Surrogate-model predictions

Nb$_6$Zn$_2$CuPt$_2$Au$_4$ [Pmmn, #59] by ML-r2SCAN meta-GGA → E$_{coh}$ per atom 5.0 eV/atom
Y$_3$Mg$_3$IrCuAl [P$\bar{6}$, #174] by ML-r2SCAN meta-GGA → E$_{coh}$ per atom 4.0 eV/atom
Sr$_4$AgZn$_2$ [R$\bar{3}$m, #166] by ML-r2SCAN meta-GGA → E$_{coh}$ per atom 2.0 eV/atom
Ga$_5$Sn$_3$P [P6$_3$/mcm, #193] by ML-r2SCAN meta-GGA → E$_{coh}$ per atom 2.9 eV/atom